Estimates from a network trained on simulations (not first-principles results):

GeSiNH glass (atomic ratio Ge:Si:N:H = 19:9:51:21, 1.893 g/cc) / ML-r2SCAN+rVV10 (remark: a learned potential made the glass) / elastic modulus 74 GPa
Ga (010) on top of rock salt-structured MgO (001) / ML-r2SCAN+rVV10 (remark: this method failed a lab check) / work of separation W_sep 0.39 J/m^2
C5H10Br2O2 (No. 14) / ML-r2SCAN+rVV10 / estimated band-gap energy 4.76 eV
Al2O3 with an AlRu overlayer, with 2 O/nm² at the interface / ML-r²SCAN (remark: a learned potential made the glass) / unrelaxed work of separation 2.33 J/m^2
Zn0.625Mg0.375S0.875Te0.125–Si0.40625Ge0.5Sn0.09375 heterointerface grown on Si0.75Ge0.25(001) / ML-HSE06+SOC (remark: this method failed a lab check) / conduction band lineup (Si0.40625Ge0.5Sn0.09375 measured from Zn0.625Mg0.375S0.875Te0.125) -0.18 eV
MnSb4Se7 (No. 12) / ML-r²SCAN / r2SCAN high-frequency relative permittivity 18.8
Hf6TaNbZn4Bi4 (No. 123) / ML-r²SCAN / compression modulus 77 GPa
Zr5Te4/Si (001) Schottky junction / ML-r2SCAN with HSE06 band edges (remark: this method failed a lab check) / electron barrier height 0.36 eV
InCTe (P1) / ML-r²SCAN / estimated band-gap energy 0.31 eV
S15H8OF4 (No. 1) / ML-HSE / estimated band-gap energy 3.48 eV
Al2O3 with a PtSc overlayer / ML-r²SCAN (remark: a learned potential made the glass) / unrelaxed work of separation 2.72 J/m^2
Ca/β-Ga2O3 (001) Schottky junction / ML-r2SCAN with HSE06 band edges (remark: this method failed a lab check) / electron barrier height -0.13 eV
Sr2P2S6 (No. 14) / ML-r2SCAN+rVV10 (remark: without LO-TO splitting) / highest-frequency Γ mode without LO–TO splitting 612 cm-1
GeSi2Se6 (Ibam) / ML-r2SCAN+rVV10 / formation energy -0.39 eV per atom
Hf0.57Zr0.39Ta0.04Ox glass / ML-r2SCAN with HSE06's shift (remark: a learned potential made the glass; this method failed a lab check) / estimated band gap energy by the Tauc method 5.12 eV
Tb2CdS4 (No. 227) / ML-GW (G₀W₀@r2SCAN) (remark: 4f levels left out) / estimated band-gap energy 2.48 eV
Mn3ZnC (No. 221), V_Zn^{×} defect, Zn-rich regime / ML-r²SCAN / defect formation enthalpy ΔH_f 2.37 eV
N20H32Cl9In3As4 (P1) / ML-r2SCAN+rVV10 / hole effective mass m_p* 9.1 m0
TiNi3 on Si(110), with segregated Pt / ML-r²SCAN / specific interface energy γ_i 0.01 J/m^2
SrAg7Sn7Ir7Se29 (Imma), at 300 K / ML-r²SCAN / lattice thermal conductivity κ_pure of isotopically pure material 1.31 W m-1 K-1
Nb3Mg (No. 86), Nb–Mg antisite pair, charge: 0 / ML-r²SCAN / ΔE for site exchange of a nearby atom pair 0.80 eV
Hf12Al4P7Pt (No. 227) / ML-r²SCAN / compression modulus 149 GPa
FeNi2Pt2 (No. 65) / ML-r²SCAN / shear modulus G 91 GPa
Cu4ZrTe4 (P21/c) / ML-r²SCAN / directionally averaged lattice thermal conductivity κ_l at 300 K for a monoisotopic composition (Peierls–Boltzmann equation, r2SCAN) 1.48 W m-1 K-1
chromium diarsenide (No. 70) / ML-HSE / estimated band-gap energy 0.00 eV
β-Al1.25In0.5Ga0.25O3–β-AlInxGa1−xO3 (x = 0.5) heterointerface grown on β-Al0.5Ga1.5O3(010) / an ML model of a dielectric-dependent hybrid+SOC (remark: this method failed a lab check) / valence band lineup (β-Al1.25In0.5Ga0.25O3 measured from β-AlIn0.5Ga0.5O3) -0.10 eV
Ga2Fe8Au (C2/m), neutral Fe vacancy, Fe-rich / ML-r²SCAN / defect formation enthalpy ΔH_f 0.99 eV
potassium zirconate (No. 15) / ML-PBE0 / estimated band-gap energy 6.11 eV
MnCBr3 (C2/m) / ML-r2SCAN+U+rVV10 / CBM effective mass 3.7 m0
tetragonal LaCuOSe (100)/orthorhombic Ba2ZnAs2 (010) interface / ML-r2SCAN+rVV10 with HSE06 band edges / valence band lineup (LaCuOSe measured from Ba2ZnAs2) -0.76 eV
F-43m AlSb(100) on R-3m RbLuO2(10-14) / ML-r2SCAN+rVV10 with HSE06 band edges / valence band lineup (AlSb measured from RbLuO2) 2.90 eV
Hf2Nb9Tc (No. 51), Hf_i migration, path: the easiest / ML-r2SCAN on a learned potential's paths / activation energy for migration 0.39 eV